Estimates, from a fitted model

Columns: ML-estimated C11 [gigapascals]; ML-estimated thermal conductivity [W/mK]; ML-estimated highest phonon frequency [THz]; ML-estimated volume per atom [Å³]; ML-estimated melting point [K]
Ni₂Ho₀.₈Dy₀.₂Al: 171 23.1 9.81 15.9 1533
TiB₀.₄₉₂₅Si₁.₄₇₇₅: 308 29.3 17.7 13.1 1882
Dy2Be2SiO7: 321 4.27 30.6 10.6 2019
Rb₃PrBr₆: 28.6 0.59 5.14 40 975
GeAg₂Pt (#225): 155 20.3 5.51 16.0 1045
CoAlFe₂: 226 23.4 10.2 11.8 1693
YbSb12Ru4: 173 1.96 7.27 23 1369
FeAlSe₃: 86 2.87 12.0 22 1208
Ti₀.₄₃Ni₁.₅₇: 284 30.9 8.67 11.6 1592
TiBFe₂: 371 22.7 17.0 10.5 1800
Fe₀.₈Co₀.₂: 227 80 9.17 11.8 1668
HoFe₂B₂C: 317 15.9 29.2 10.8 1966
La₂₁Mn₈Te₇N₁₂: 114 1.75 12.9 23 1663